These calculated values have been blurred a little, so none is exact.

[approximate r2SCAN] The interface segregation energy E_seg with respect to bulk Si for Cu_i at the Ge/Si(111) heterointerface (1.95×10¹⁴/cm²) (remark: another sort of site lies lower) is 0.01 eV.
Using approximate r2SCAN, we find that the maximum saddle-point energy of jumps in which the solute moves for diffusion of magnesium-site lithium via magnesium vacancies in rock-salt MgO (q = -3) (remark: The guest and the vacancy have formal charges of one sign, so they may repel, and be kept together only by the definition) is about 1.0 eV.
With the approximate HSE06+SOC functional, the valence band step from Si0.1875Ge0.8125 to Ge for the Ge–Si0.1875Ge0.8125 heterointerface grown on Si0.1875Ge0.8125(001) works out to 0.00 eV.
For the (4+/2+) CTL above the VBM of N on O's site in monoclinic HfO2 (P21/c), approximate PBE0 yields 1.56 eV.
The approximate HSE06 prediction for the interface segregation energy E_seg with respect to bulk Si of the Si-on-Si0.75Ge0.25(001) heterojunction with N incorporated on an interfacial Ge or Si lattice site (1.66×10¹⁴/cm²) (remark: another sort of site lies lower; the alloy is an ordered stand-in; a nearly equal site gives another shift) is about -0.13 eV.
The approximate r2SCAN result for the strongest segregation energy of Bi in Al at 700 K is about -1.35 eV.
Method: approximate r2SCAN; property: maximum saddle-point energy of jumps in which the solute moves; structure: diffusion of aluminum-site tin via aluminum vacancies in corundum Al2O3 (q = -2) (remark: 1 of the search's elastic bands or relaxations gave no result, which could hide a lower path); value: about 2.4 eV.
The short answer is that the approximate r2SCAN+rVV10 with HSE06 band edges p-type barrier height for tetragonal FePt(001) on top of trigonal La2O2S(01-11) (remark: this method failed a lab check: a barrier's change between two metals on one substrate) is 3.26 eV.
